<!-- LuCr2Si2 ML-estimated hardness H: 5.9 GPa -->
<!-- Ba6Ca3P4W3O28 ML-estimated highest phonon frequency: 34.7 THz -->